| crystal | space group | theory | remark | result |
|---|---|---|---|---|
| Cs2PtCl3F | P1 | ML-r²SCAN+rVV10 | - | shear modulus 5.7 GPa |
| K2ScO2 | No. 164 | ML-r²SCAN | - | phonon-limited resistivity at 300 K 6.8 μΩ cm |
| Si0.625Ge0.25Sn0.125/Si0.40625Ge0.59375 heterojunction, coherently strained to (001)-oriented Si | - | ML-HSE06 + spin-orbit coupling | this method failed a lab check | electron barrier from the first layer into the second 0.16 eV |
| β-Al0.25In0.25Ga1.5O3/β-Al0.5In0.5GaO3 heterojunction, coherently strained to (010)-oriented β-Ga2O3 | - | an ML model of a dielectric-dependent hybrid + spin-orbit coupling | this method failed a lab check | hole barrier from the first layer into the second -0.20 eV |
| Y-Si-Al-O-N glass (cation ratio Y:Si:Al = 49:29:22, N/(N+O) = 0.22) | - | an ML model of a learned potential | - | density 4.13 g/cm³ |
| YMg14Sn | No. 38 | ML-r²SCAN | - | plasma frequency 4.09 eV |
| Cs4Au2Cl | No. 43 | ML-rev-vdW-DF2 | - | formation energy -0.68 eV/atom |
| GaAl2P3 | Cm | ML-r²SCAN | without LO-TO splitting | highest zone-center phonon frequency 444 cm-1 |